Estimates for ideal, clean interfaces

ML-estimated r2SCAN+rVV10 gives the Ni (111)/TaC (100) interface a work of separation of 3.19 J/m². ML-estimated r2SCAN+rVV10 gives Pt3Sn(111) on LaGaO3(120) (orthorhombic perovskite structure) (remark: this method failed a lab check: a work of adhesion's change between two substrates) a work of separation of 1.31 J/m². ML-estimated r2SCAN+rVV10 predicts that Pnma TiSi(001) on R-3m BaGeF6(11-20) (remark: this method failed a lab check: work of separation) has a work of separation of 0.63 J/m². ML-estimated r2SCAN+rVV10 gives the cubic GaN (110)/PbTe (100) interface a work of separation of 1.06 J/m². ML-estimated r2SCAN+rVV10 gives K(110) on BiOCl(001) (matlockite structure) (remark: this method failed a lab check: a work of adhesion's change between two substrates) a work of separation of 0.72 J/m². ML-estimated r2SCAN+rVV10 gives La(001) on WSi2(001) (molybdenum disilicide structure) (remark: this method has passed no lab check, and failed one on pairs that react) a work of separation of 3.28 J/m².